Surrogate-model predictions

compound & symmetry & system & method & result \\
\hline
cubic indium oxide & - & Y_In–N_O & estimated HSE06 hybrid DFT & pairing energy (neutral defects, positive means attraction) -0.2 eV \\
wurtzite GaN & P63mc & Mg on Ga's site next to Y on Ga's site & ML-estimated HSE06 hybrid DFT & pairing energy ((Mg_Ga–Y_Ga)⁻¹ formed from Mg_Ga⁻¹ + Y_Ga⁰, positive means attraction) 0.01 eV \\